Calculated results with some random noise added

diamond cubic Si, selenium on the silicon site beside boron on the silicon site by approximate HSE06 -> ε(+1/0) referenced to the valence band edge 1.11 eV
α-quartz SiO2, As_Si substitution by approximate HSE06 -> +1/-1 charge-state transition energy above the VBM 4.16 eV
Hf0.5Zr0.5O2 in hafnia's polar orthorhombic form, with Hf and Zr in alternate (001) planes, magnesium replacing a hafnium atom paired with yttrium replacing a zirconium atom by approximate HSE06 -> transition level above valence band (-1/-3) 1.41 eV
monoclinic HfO2, In on Hf's site next to Sn on Hf's site by approximate HSE06 -> -1/-3 level relative to the VBM 4.79 eV
β-Ga2O3, C at a site normally held by O and Mg on the Ga sublattice on neighbouring sites by approximate HSE06 -> ε(0/-1) above the valence band maximum 3.63 eV
α-Al2O3, first-neighbour pair formed by the Zn_Al substitutional defect and Y on the Al sublattice by approximate HSE06 -> transition level for 0/-1 relative to the VBM 1.54 eV